Estimates for ideal, clean interfaces

Within surrogate r²SCAN+rVV10, molybdenum monocarbide (11-20) covered by zirconium monotelluride (10-10) is found to have a work of separation of 1.2 J/m².
Within surrogate r²SCAN+rVV10, Ca2PI(10-14) covered by copper dialuminide (211) (remark: this method failed a lab check: work of separation) is found to have a work of separation of 1 J/m².
Within surrogate r²SCAN+rVV10, titanium dioxide (100) [P4_2/mnm] covered by chromium aluminum carbide (10-10) (remark: this method failed a lab check: work of separation) is found to have a work of separation of 1.1 J/m².
Within surrogate r²SCAN+rVV10, titanium aluminide (101)/Sr-terminated strontium hafnate (101) (orthorhombic perovskite structure) (remark: this method failed a lab check: a work of adhesion's change between two substrates) is found to have a work of separation of 1.1 J/m².
molybdenum mononitride (11-20) covered by YPd3(111) was studied in surrogate r²SCAN+rVV10, where its work of separation equals 3.5 J/m².
Within surrogate r²SCAN+rVV10, P21/m ZrS3(001) on Pca21 HfO2(100) is found to have a work of separation of 0.3 J/m².
RbTbS2(10-14) covered by thallium bismuth sulfide (10-14) was studied in surrogate r²SCAN+rVV10, where its work of separation equals 0.9 J/m².
Within surrogate r²SCAN+rVV10, I41/amd YSi2(103) on Pm-3m VRh3(100) is found to have a work of separation of 4.6 J/m².